Estimated by a model fitted to DFT

Formula	Symmetry	System	Method	Remark	Result
hexagonal GeO2	-	complex formed by interstitial chromium and a substitutional lanthanum impurity at the germanium site	surrogate DFT-HSE06	shallow levels aren't counted	transition level ε(+/0) measured from the VBM 3.97 eV
quartz (SiO2)	No. 154	complex formed by a substitutional potassium impurity at the silicon site and a substitutional iodine impurity at the oxygen site	surrogate DFT-HSE06	shallow levels aren't counted	transition level ε(-/2-) measured from the VBM 4.09 eV
h-BN	P63/mmc	La on B's site next to interstitial Fe	ML-DFT-HSE06	shallow levels aren't counted	transition level ε(+/0) measured from the VBM 3.26 eV
ZB InP	-	complex formed by a substitutional carbon impurity at the phosphorus site and a substitutional arsenic impurity at the indium site	surrogate DFT-HSE06	shallow levels aren't counted	transition level ε(+/0) measured from the VBM 0.98 eV
o-HfO2	No. 29	complex formed by a substitutional copper impurity at the hafnium site and a substitutional arsenic impurity at the hafnium site	ML-DFT-HSE06	shallow levels aren't counted	transition level ε(0/-) measured from the VBM 1.7 eV
sapphire (Al2O3)	-	complex formed by a substitutional yttrium impurity at the aluminum site and a substitutional tungsten impurity at the aluminum site	ML-estimated DFT-HSE06	shallow levels aren't counted	transition level ε(2-/3-) measured from the VBM 7.74 eV
zircon-type HfSiO4	-	complex formed by a substitutional tin impurity at the hafnium site and a substitutional carbon impurity at the silicon site	ML-predicted DFT-HSE06	shallow levels aren't counted	transition level ε(0/2-) measured from the VBM 4.94 eV
Si2N2O	Cmc21	F on O's site next to In on Si's site	estimated DFT-HSE06	shallow levels aren't counted	transition level ε(+/0) measured from the VBM 0.14 eV
wurtzite AlN	No. 186	complex formed by a substitutional tellurium impurity at the nitrogen site and a substitutional manganese impurity at the aluminum site	ML-estimated DFT-HSE06	shallow levels aren't counted	transition level ε(+/0) measured from the VBM 2.19 eV
c-Si	-	complex formed by interstitial vanadium and a substitutional boron dopant	estimated DFT-HSE06	shallow levels aren't counted	transition level ε(+/0) measured from the VBM 0.83 eV
molybdenite (MoS2)	No. 194	complex formed by interstitial nitrogen and a substitutional calcium impurity at the molybdenum site	surrogate DFT-HSE06	shallow levels aren't counted	transition level ε(0/-) measured from the VBM 0.33 eV
monoclinic ZrO2	-	complex formed by interstitial oxygen and a substitutional iron impurity at the zirconium site	ML-estimated DFT-HSE06	shallow levels aren't counted	transition level ε(0/-) measured from the VBM 1.51 eV